Machine-learning estimates for real and hypothetical materials:

According to ML-DFT (r2SCAN), La₂Cu₃ZnSn₄ (P-4m2) has a ρ_0 × λ of 24.3 ×10⁻¹⁶ Ω m².

At the ML-DFT (r2SCAN) level, ZrW5Mo6 (Immm) shows a SOC-corrected cohesive energy of 6.47 eV/atom.

According to ML-DFT (r2SCAN), CsCu2H3Se2O10 (C2/m) has a density of states effective mass for electrons of 14.3 m_e.

At the ML-r2SCAN+rVV10 level, Ba2CaSb2 (P-3m1) shows an estimated minimum vertical band gap in the presence of SOC of 0.76 eV.

According to ML-DFT (r2SCAN), YPt₄TaAg₂ (R-3m) has an absorptive part of the interband relative permittivity at 1 eV of 31.6.

At the ML-DFT (r2SCAN) level, In₃Al₃C₂O₅ (P6₃/mmc) shows an in-plane electron effective mass m*_ab of 0.262 m_e.

According to ML-DFT (r2SCAN), Ba5Ni13Ir4 (P42/m) has an absorptive part of the interband relative permittivity at 1.25 eV of 29.0.

According to ML-DFT (r2SCAN), LaYCu₂O₂S₂ (P4mm) has an electron polaron mass of 0.50 m_e.